Approximate values from a learned model for real and hypothetical materials (not calculations).

ML-r2SCAN predicts that a neutral v_O center in MnRuO4 (space group C2/m) (O-rich) has a formation energy of 3.00 eV.
ML-r²SCAN+rVV10 predicts that a neutral v_Ag center in Rb2AgNbTe2Se2 (space group Fdd2) (Ag-rich) has a formation energy of 1.19 eV.
ML-r2SCAN gives ZnAl3GeN5 (space group P1) an electronic contribution to the dielectric constant from r2SCAN of 4.69.
ML-r²SCAN+rVV10 predicts that CaGd2Cu2O4Te2 (space group I4/mmm) has an estimated Eg of 0.00 eV.
ML-r²SCAN+rVV10 with HSE06 band edges gives the Ir(100)/single-layer PdS2 contact (remark: this method failed a lab check) an electron injection barrier of 0.75 eV.
ML-r2SCAN predicts that BaMn3S4 (space group Pnma) (remark: without LO-TO splitting) has a maximum zone-center phonon frequency (no LO-TO splitting) of 354 1/cm.
ML-r2SCAN gives an amorphous SiO2/HfO2 gate stack with 50% Cs–50% Sc oxide dipole layer (remark: a learned potential made the glass; this method failed a lab check; the HfO2 is largely crystalline) a shift in threshold voltage of -1.089 V.
ML-r²SCAN+rVV10 predicts that ordered MgPbAs0.5P1.5 (space group C2) has a bulk modulus B of 54 GPa.
ML-r²SCAN+rVV10 predicts that amorphous Ni oxynitride with 25% N (remark: a learned potential made the glass) has a Young's modulus of 104 GPa.
ML-r2SCAN gives B3AsO6 (space group Cc) a hole eff. mass of 5.0 m_e.
ML-r2SCAN gives NaSr2IO6 (space group C2) a static k value of 10.0.
ML-r²SCAN with HSE06 band edges predicts that a Sr_Pd center in SrPdO3 (space group C222_1) (remark: further charges may be stable) has an E(0/-) - E_VBM of 0.73 eV.
ML-r²SCAN+rVV10 predicts that I4/m Hf5Te4(100) on Pnnm PtO2(010) (remark: this method failed a lab check) has an ideal work of separation of 3.38 J/m^2.
an ML model of a dielectric-dependent hybrid + SOC predicts that the β-Al0.25In0.25Ga1.5O3/β-AlInxGa1−xO3 (x = 0.25) heterojunction grown on β-Ga2O3(010) (remark: this method failed a lab check) has a valence band offset (β-Al0.25In0.25Ga1.5O3 relative to β-AlIn0.25Ga0.75O3) of 0.09 eV.
ML-r2SCAN predicts that an amorphous SiO2/HfO2 gate stack with 75% Dy–25% Cs oxide dipole layer (remark: a learned potential made the glass; this method failed a lab check; the HfO2 is largely crystalline) has a shift in threshold voltage of -0.740 V.
ML-r2SCAN gives EuTiO3I (space group C2/m) a bulk modulus B of 55 GPa.